Estimates, from a fitted model

ML-estimated band gap [electronvolts]
Co0.94Mn0.06O is 2.9
Ba0.7Sr0.3ZnGeSe4 is 2.4
K2FeGe3Se7.6S0.4 is 1.9
LiAlAg2F6 is 4.9
CsK(PSe4)2 is 2.3
As0.9P0.1Cl3 (No. 19) is 4.0
Li2O6STi (No. 34) is 3.9
Mg0.8Sn0.2S (No. 225) is 2.6